Machine-learning estimates for real and hypothetical materials (not calculations):

| crystal | symmetry | functional | remark | predicted band gap [eV] |
|---|---|---|---|---|
| BaBi2Al4S12 | P1 | ML-hybrid DFT (HSE06) | - | 2.49 |
| Ba4Hf18Ge3Rh3C5 | C2/m | ML-hybrid DFT (HSE06) | - | 0.00 |
| W3O5(PO4)2 | P-1 | ML-hybrid DFT (HSE06) | - | 0.31 |
| Cd4ZnSe5 | I-4 | ML-HSEsol | - | 1.64 |
| NaTmMo2O8 | P4/nnc | ML-hybrid DFT (HSE06) | 4f levels left out | 4.76 |
| VSnS | Pca21 | ML-hybrid DFT (HSE06) | - | 0.00 |
| Ba2FeTaO6 | Fm-3m | ML-hybrid DFT (HSE06) | - | 3.59 |
| PbBi6S4 | R-3m | ML-hybrid DFT (HSE06) | - | 0.00 |
| Ba3Au4Bi2 | C2/m | ML-hybrid DFT (HSE06) | - | 0.00 |
| CsPdMnSe3 | Cmcm | ML-hybrid DFT (HSE06) | - | 0.00 |
| Si3H9C3NO | P21/c | ML-hybrid DFT (HSE06) | - | 5.94 |
| SrCaSc2O5 | Pnma | ML-GW (G₀W₀@r2SCAN) | - | 5.69 |
| CoIBr | I212121 | ML-hybrid DFT (HSE06) | - | 3.32 |
| Pb2OI2 | Ibam | ML-hybrid DFT (HSE06) | - | 2.67 |
| GdSBr | P21/c | ML-hybrid DFT (HSE06) | - | 3.76 |
| CaCrP4O12 | C2/c | ML-hybrid DFT (HSE06) | - | 3.95 |
| Li2GaO3 | C2/m | ML-hybrid DFT (HSE06) | - | 3.52 |
| BaEuBeSb2 | Cmc21 | ML-hybrid DFT (HSE06) | - | 0.23 |
| Ce2Mg6CuF22 | Pm | ML-hybrid DFT (HSE06) | - | 3.53 |
| ZnHfP2 | P4/nmm | ML-hybrid DFT (HSE06) | - | 0.00 |
| Ba3(TaO4)2 | R-3m | ML-evGW0 | - | 7.15 |
| NaAlPH | P3m1 | ML-hybrid DFT (HSE06) | - | 3.13 |
| Rb2CaAs2O7 | P21/c | ML-hybrid DFT (HSE06) | - | 5.70 |
| Al2O2Se | I4/mmm | ML-GW (G₀W₀@r2SCAN) | - | 3.56 |